## BaGaAlS4 (P4/nbm, #125)
ML-r2SCAN+rVV10 shifted to the HSE06 gap results
n⊥c (λ = 589 nm): 2.14